Estimated by a model fitted to DFT

Q: What does estimated HSE06 give for a nearest-neighbor Cl(Si)–H(i) pair in 4H-silicon carbide?
A: The pair binding energy (Cl(Si) (q = 0) + H(i) (q = -1) ⇌ (Cl(Si)-H(i)) (q = -1), energy released on pairing) is 1.39 eV.